Machine-learning estimates, not calculations

ML-r2SCAN+rVV10 gives Pbcn W2C(010) on P42/mnm SnO2(100) (remark: this method failed a lab check: work of separation) a work of separation of 3.16 J/m².

ML-r2SCAN+rVV10 predicts that K(110)/HfO2(111) (baddeleyite type) (remark: this method failed a lab check: a work of adhesion's change between two substrates) has a work of separation of 0.6 J/m².